Machine-learning estimates, not calculations

With ML-estimated r²SCAN+rVV10, we obtain for tantalum(110) on a Sr-ended strontium molybdate(IV) (001) substrate (remark: this method has passed no lab check, and failed one on pairs that react) a work of separation W_sep of 1.74 J m-2.

Calculations on the tetragonal dimolybdenum boride (001)/monoclinic hafnium tritelluride (001) interface with ML-estimated r²SCAN+rVV10 yield a work of separation W_sep of 2.48 J m-2.

Calculations on P-3m1 Ta2C(0001) on Fm-3m KF(100) with ML-estimated r²SCAN+rVV10 (remark: this method failed a lab check: work of separation) yield a work of separation W_sep of 0.42 J m-2.

Calculations on the cubic ZrMo2(110)/trigonal silicon nitride (10-10) interface with ML-estimated r²SCAN+rVV10 (remark: this method failed a lab check: work of separation) yield a work of separation W_sep of 3.78 J m-2.